* cubic LuS(100) contact on hexagonal AlN(10-10): ML-r²SCAN+rVV10 with HSE06 band edges (remark: this method failed a lab check) electron barrier 2.06 eV
* fcc Ag(110) contact on orthorhombic PtGeSe(010): ML-r²SCAN+rVV10 with HSE06 band edges (remark: this method failed a lab check) electron barrier 0.27 eV
* δ-NbN(100) contact on cubic HfO2(111): ML-r²SCAN+rVV10 with HSE06 band edges (remark: this method failed a lab check) electron barrier 1.12 eV
* tetragonal CuAl2(101) contact on antifluorite K2S(111): ML-r²SCAN+rVV10 with HSE06 band edges (remark: this method failed a lab check) electron barrier 1.64 eV
* trigonal IrGe4(0001) contact on PuBr3-type DyCl3(001): ML-r²SCAN+rVV10 with HSE06 band edges (remark: this method failed a lab check; 4f levels left out) electron barrier 0.73 eV
* hexagonal Hf(10-10) contact on γ-Bi2MoO6(110): ML-r²SCAN+rVV10 with HSE06 band edges (remark: this method failed a lab check) electron barrier 0.05 eV
* fcc Ag(100) contact on zircon-type NbBO4(110): ML-r²SCAN+rVV10 with HSE06 band edges (remark: this method failed a lab check) electron barrier 0.40 eV
* TiSi2(021) [Cmcm] contact on tetragonal Ba2CaWO6(110): ML-r²SCAN+rVV10 with HSE06 band edges (remark: this method failed a lab check) electron barrier 0.56 eV
* hexagonal Tm(0001) contact on trigonal CaMg2Bi2(0001): ML-r²SCAN+rVV10 with HSE06 band edges (remark: this method failed a lab check; 4f levels left out) electron barrier 0.25 eV
* cubic LaMg2(100) contact on cubic Si(100): ML-r²SCAN+rVV10 with HSE06 band edges (remark: this method failed a lab check) electron barrier 0.36 eV
* delafossite PtCoO2(0001) contact on hexagonal SrIn2P2(0001): ML-r²SCAN+rVV10 with HSE06 band edges (remark: this method failed a lab check) electron barrier 0.92 eV
* monoclinic Ni3Sn4(001) contact on orthorhombic Ba2PdF6(100): ML-r²SCAN+rVV10 with HSE06 band edges (remark: this method failed a lab check) electron barrier 1.05 eV
* tetragonal Hf3Ge2(111) contact on β-FeSi2(110): ML-r²SCAN+rVV10 with HSE06 band edges (remark: this method failed a lab check) electron barrier 1.06 eV
* cubic HfRu(110) contact on cubic LiCl(100): ML-r²SCAN+rVV10 with HSE06 band edges (remark: this method failed a lab check) electron barrier 3.02 eV
* cubic YP(100) contact on zinc-blende ZnTe(100): ML-r²SCAN+rVV10 with HSE06 band edges (remark: this method failed a lab check) electron barrier 1.75 eV
* 1T'-MoTe2(001) contact on trigonal GeO2(10-11): ML-r²SCAN+rVV10 with HSE06 band edges (remark: this method failed a lab check) electron barrier 1.25 eV